crystal	space group	functional	cohesive energy per atom with spin-orbit coupling (SOC) [eV atom⁻¹]
monoclinic Ca-Ir-Zn compound Ca2Ir2Zn3	C2/m	ML-r2SCAN	3.46